Surrogate-model predictions

C (Fd-3m), Ga_C–P_C center by ML-estimated HSE06 → pair binding energy for Ga_C^× + P_C^• -> (Ga_C-P_C)^• (energy released on pairing) -0.65 eV